# Machine-learning estimates

ML-r²SCAN predicts that Ca8La7NdGe8 (space group C2/m, no. 12) has an absorption of a small sphere in water (700 to 1350 nm) of 4.90 μm²/μm³.

ML-r2SCAN+rVV10 gives Sc8SbP3Te4 (space group R-3m) an absorption of a small sphere in water (700 to 1350 nm) of 8.25 μm²/μm³.

ML-r²SCAN predicts that Sr2Ge3Pd2Pt3 (space group Pmmn) has an absorption of a small sphere in water (700 to 1350 nm) of 5.93 μm²/μm³.

ML-r²SCAN gives VCu2Au9 (space group P4/mmm, no. 123) an absorption of a small sphere in water (700 to 1350 nm) of 3.29 μm²/μm³.

ML-r²SCAN predicts that BaNiZn3 (space group Cmcm) has an absorption of a small sphere in water (700 to 1350 nm) of 5.58 μm²/μm³.

ML-r²SCAN gives Ba3Zr4MnAsN3 (space group Pnma) an absorption of a small sphere in water (700 to 1350 nm) of 7.46 μm²/μm³.

ML-r²SCAN predicts that Ca2Pt2ZnP (space group Pmc2_1, no. 26) has an absorption of a small sphere in water (700 to 1350 nm) of 5.83 μm²/μm³.

ML-r²SCAN gives Sc4Ta2Mo3 (space group P-3m1) an absorption of a small sphere in water (700 to 1350 nm) of 4.53 μm²/μm³.

ML-r²SCAN gives Hf2TiN3 (space group P-3m1, no. 164) an absorption of a small sphere in water (700 to 1350 nm) of 1.29 μm²/μm³.

ML-r²SCAN predicts that Zr5Co4Mg (space group P4/mmm, no. 123) has an absorption of a small sphere in water (700 to 1350 nm) of 5.30 μm²/μm³.

ML-r²SCAN gives HfPtCo (space group Imma, no. 74) an absorption of a small sphere in water (700 to 1350 nm) of 3.65 μm²/μm³.

ML-r²SCAN gives Ga9Ni2Sn3Pt6 (space group R-3, no. 148) an absorption of a small sphere in water (700 to 1350 nm) of 5.00 μm²/μm³.

ML-r2SCAN+rVV10 gives CaLa2Se3 (space group Immm, no. 71) an absorption of a small sphere in water (700 to 1350 nm) of 29.8 μm²/μm³.

ML-r²SCAN gives NbNiRhGa (space group F-43m) an absorption of a small sphere in water (700 to 1350 nm) of 4.60 μm²/μm³.

ML-r²SCAN predicts that Sr6V4Ag3Sn5Pd2 (space group C2/m, no. 12) has an absorption of a small sphere in water (700 to 1350 nm) of 5.53 μm²/μm³.

ML-r²SCAN predicts that CuW3S6 (space group P6_3/mcm, no. 193) has an absorption of a small sphere in water (700 to 1350 nm) of 3.22 μm²/μm³.